crystal; symmetry; theory; E_ads(H) from RPBE [eV]
(100) tetragonal Ac2ZnK surface; I4mm; ML-RPBE; -0.46